A fitted model's guesses for possibly hypothetical materials.

| compound | space group | case | theory | remark | result |
|---|---|---|---|---|---|
| orthorhombic NiLiN | No. 64 | (001) surface plane | ML-r²SCAN | - | ionization energy 2.89 eV |
| monoclinic Rb₅CsCl₆ | No. 12 | - | ML-r²SCAN+rVV10 | - | hole mass 4.7 m_e |
| ZnAt2 | P42/nmc | Ir on Zn's site | ML-r²SCAN with HSE06 band edges | further charges may be stable | transition level above valence band (+1/0) 0.45 eV |
| triclinic Ru₃Sr₄CO₁₂ | No. 2 | - | ML-r²SCAN | - | mean lattice thermal conductivity with one isotope of each element at 300 K by the Boltzmann equation in r2SCAN 1.55 W/(m K) |